monoclinic ZrTeO5 (C2/c) (at 300 K) was studied in ML-DFT-r2SCAN, where its percent of lattice heat conduction due to interband phonon tunneling equals 3.5.
AuSbSe3 (Pnma) (at 300 K) was studied in ML-r2SCAN+rVV10, where its percent of lattice heat conduction due to interband phonon tunneling equals 7.9.